Crystal, Space group, Theory, R2SCAN gap with the coupling [eV]
Pb5SnS6, C2/m, ML-r2SCAN+SOC, 0.0
C14H8N4S6, "P-1, No. 2", ML-r2SCAN+SOC, 1.1